Estimates for ideal, clean interfaces

[ML-r2SCAN+rVV10] Pm-3m PaIr3(100) with a Cmcm V2B3(111) overlayer: work per unit area to separate the interface into two free surfaces = 4.31 J/m2
[ML-r2SCAN+rVV10] P4_2/m PdS(101) with a P6_3/mmc C(0001) overlayer (remark: this method failed a lab check: work of separation): work per unit area to separate the interface into two free surfaces = 0.32 J/m2
[ML-r2SCAN+rVV10] Pnma PbCl2(001) with a Pa-3 RuTe2(111) overlayer: work per unit area to separate the interface into two free surfaces = 0.38 J/m2
[ML-r2SCAN+rVV10] C2/m Ni3Sn4(001) with an Im-3m Ir3Ge7(100) overlayer: work per unit area to separate the interface into two free surfaces = 2.11 J/m2
[ML-r2SCAN+rVV10] P-43m Cu3NbS4(100) with a Fm-3m Co2MnGa(100) overlayer (remark: this method failed a lab check: work of separation): work per unit area to separate the interface into two free surfaces = 1.94 J/m2
[ML-r2SCAN+rVV10] Cmc2_1 ZrGeTe4(010) with a P4/mbm YB4(100) overlayer (remark: this method failed a lab check: work of separation): work per unit area to separate the interface into two free surfaces = 1.31 J/m2
[ML-r2SCAN+rVV10] P4/nmm CaHCl(001) with a Fm-3m CaSe(100) overlayer: work per unit area to separate the interface into two free surfaces = 0.2 J/m2
[ML-r2SCAN+rVV10] I41/amd Mo2N(101) on Fm-3m TbTe(100): work per unit area to separate the interface into two free surfaces = 2.66 J/m2
[ML-r2SCAN+rVV10] Fm-3m Li3Sb(111) with a P6_3/mmc Mg(10-11) overlayer (remark: this method failed a lab check: work of separation): work per unit area to separate the interface into two free surfaces = 0.6 J/m2
[ML-r2SCAN+rVV10] Pm-3m ThRh3(100) on P63/mmc Al5C3N(0001) (remark: this method failed a lab check: work of separation): work per unit area to separate the interface into two free surfaces = 3.17 J/m2
[ML-r2SCAN+rVV10] Pnnm OsP2(101) on I-42d ZnGeAs2(100): work per unit area to separate the interface into two free surfaces = 1.75 J/m2
[ML-r2SCAN+rVV10] Immm Li2PdO2(001) with a Fm-3m TbTe(100) overlayer (remark: this method failed a lab check: work of separation): work per unit area to separate the interface into two free surfaces = 0.76 J/m2